# Properties predicted by machine learning for real and hypothetical materials (not calculations)

With ML-r2SCAN+rVV10, we obtain for Mn₄BH₄I₇ (space group P3m1) a modulus of rigidity (G) of 8.8 GPa.
With ML-r²SCAN, we obtain for Rh₁₂Er₂P₇ (space group Pm) a modulus of rigidity (G) of 72 GPa.
With ML-r²SCAN, we obtain for Au₅Zn₆Al₆Y (space group P4̄3m) a modulus of rigidity (G) of 34.8 GPa.
Calculations on SnIr₂ (space group P6₃/mmc) with ML-r²SCAN yield a modulus of rigidity (G) of 82 GPa.